Estimates for ideal, clean interfaces

formula, functional, remark, result
Sr(001) on a BN(110) (zinc blende type) substrate, ML-r2SCAN+rVV10, this method failed its lab check, ideal work of separation (W_sep) 1.23 J m-2
Cmcm CrB(010)/Pm-3m SrTl(111), ML-r2SCAN+rVV10, -, separation work 2.23 J m-2